Learned estimates of DFT results for known or invented materials:

ML-r2SCAN on a learned potential's paths run on cubic HfCu7 (Im-3m, No. 229), v(Cu) migration, path: the easiest finished: migration energy ΔEm = 0.50 eV